Compound  Space group  Functional  Result
SrGaFe2MoP2Pt2  Fm-3m  ML-r2SCAN, quasi-harmonic to first order  mean linear thermal expansion at 300 K by r2SCAN 12.1 10⁻⁶/K
LiHgPS₄  I4̄  ML-r2SCAN+rVV10  mean lattice thermal conductivity with one isotope of each element at 300 K by the Boltzmann equation in r2SCAN 1.03 W/(m K)